Predictions of a model fitted to DFT for real and hypothetical materials

[ML-r2SCAN+rVV10] C7H7CuClNO2 (P21/c, No. 14): energy offset of the second conduction band from the first = 0.00 eV
[ML-r²SCAN] CaMgAsH (P3m1): energy offset of the second conduction band from the first = 0.92 eV
[ML-r2SCAN+rVV10] ZrSe3 (P21/m, No. 11): energy offset of the second conduction band from the first = 0.16 eV
[ML-r2SCAN+rVV10] C9H16Cl2NO8Hf (P-1, No. 2): energy offset of the second conduction band from the first = 0.10 eV